ML-DFT-r2SCAN predicts that a (100) slab of Ca3La3Ni4 intermetallic (Amm2, No. 38) has a workfunction of 2.6 eV.
ML-DFT-r2SCAN gives the (213) surface of Y11Sn10 (I4/mmm) a workfunction of 3.5 eV.